Estimated by a model fitted to DFT

Ibam Ba2ZnSb2(011) on F-43m BN(110); ML-estimated r2SCAN+rVV10; work of separation: 0.57 J/m²
monoclinic Pd5B2(100)/brownmillerite-type Ca2Al2O5(010); ML-estimated r2SCAN+rVV10 (remark: this method failed a lab check: work of separation); work of separation: 1.36 J/m²
Hf(0001)/LiNbO3(11−20) interface; ML-estimated r2SCAN+rVV10 (remark: this method failed a lab check: a work of adhesion's change between two substrates); work of separation: 2.78 J/m²
In(101)/YB-terminated YB2(11−21) interface; ML-estimated r2SCAN+rVV10 (remark: this method has passed no lab check, and failed one on pairs that react); work of separation: 1.55 J/m²
Sr(001)/Sr-terminated SrVO3(001) interface; ML-estimated r2SCAN+rVV10 (remark: this method has passed no lab check, and failed one on pairs that react); work of separation: 0.88 J/m²
trigonal Ni2In3(0001)/orthorhombic Sr3As4(010); ML-estimated r2SCAN+rVV10 (remark: this method failed a lab check: work of separation); work of separation: 1.17 J/m²
P4/mmm TaRu(101) on P63/mmc MnAs(10-10); ML-estimated r2SCAN+rVV10; work of separation: 2.78 J/m²
Fm-3m Cu(100) on Pnma BiCuS2(001); ML-estimated r2SCAN+rVV10 (remark: this method failed a lab check: work of separation); work of separation: 1.42 J/m²